Estimated by a model fitted to DFT

| Formula | Functional | Remark | Work of separation [J/m²] |
|---|---|---|---|
| P4/mbm V3B2(201) on Pm-3m ScPt3(100) | estimated r2SCAN+rVV10 | - | 4.76 |
| HfC (100) on Ta3I7 (001) | estimated r2SCAN+rVV10 | this method failed a lab check: work of separation | 0.4 |
| GdScO3 (001) on SrF2 (110) | estimated r2SCAN+rVV10 | - | 1.2 |
| RuAl (110) coating on TaB (101) | estimated r2SCAN+rVV10 | this method has passed no lab check, and failed one on pairs that react | 4.1 |